A machine-learned model estimated all of the following values to approximate the stated functional; they are not calculations or measurements. Some random noise has been added.

Entry for the first-neighbour pair formed by the Sc_Si substitutional defect and a substitutional Cr atom in silicon (remark: all defects neutral): estimated HSE06 pair binding energy = 2.4 eV.
Within the estimated r2SCAN+rVV10 approximation, the relaxed interfacial work of separation for the CuPd(110)/WO3(010) (monoclinic tungsten trioxide structure) junction incorporating Mn at an areal density of 13.5 nm^-2 (remark: this method failed a lab check: a work of adhesion's change between two substrates) takes the value 2.00 J/m².
The association energy (energy released on pairing, with all species neutral) that estimated HSE06 assigns to Nb at a site normally held by Al and the Zn_i defect side by side in θ-Al2O3 is 0.3 eV.
For the Sb-on-Si substitution sitting between the TiNi2Ga (relaxed from COD 1522461) film and the Si(111) surface (remark: an idealized interface), the interface segregation energy (lowest-energy interface site minus semiconductor bulk site) expected from estimated r2SCAN is -0.3 eV.
In this work, the relaxed work of separation (impurity left on the energetically preferred surface) for the Pd(111)/tugarinovite-type MoO2(100) stack with a sheet density of 1.1e15 Mn atoms per cm² between the layers (remark: this method has passed no lab check, and failed one on pairs that react) at the estimated r2SCAN+rVV10 level is 2.7 J/m².
In the case of an overlayer of In(101) on sinoite-type Si2N2O(010) with B at a dose of 1.0e15 cm^-2 at the buried interface (remark: not checked against measurements), the separation energy per unit area (after relaxation, impurity kept on the side that minimizes the energy) from estimated r2SCAN is 0.6 J/m2.
Estimated HSE06 | a single S atom replacing Ge as a nearest neighbour of a single Ta interstitial in SiGe, ordered as zinc blende (the real alloy is random) | neutral complex binding energy | 1.3 eV
For the pair binding energy (energy of the isolated neutral defects minus that of the neutral pair) of La at a site normally held by W and an extra Au atom on the monolayer on neighbouring sites in monolayer WSe2, estimated HSE06 yields about 1.22 eV.
